Approximate values from a learned model for known or invented materials (not simulated directly):

Calculations on non-crystalline In2O3–Ga2O3–SnO2–HfO2 (47.2 mol% In2O3, 15.4 mol% Ga2O3, 24.4 mol% SnO2, 13 mol% HfO2) with ML-r2SCAN meta-GGA (remark: a learned potential made the glass) yield a static relative permittivity εr of 15.6. Calculations on non-crystalline SnO2–Ga2O3–In2O3–Y2O3 (69.3 mol% SnO2, 19 mol% Ga2O3, 7.8 mol% In2O3, 3.9 mol% Y2O3) with ML-r2SCAN meta-GGA (remark: a learned potential made the glass) yield a static relative permittivity εr of 14.3.